Task: estimate the ML-DFT (r2SCAN) result for monoclinic Sc₆SiSb₂Se₃ in C2/m, no. 12.
Answer: absorptive part ε2 of the interband dielectric function averaged from 800 to 2500 nm 7.1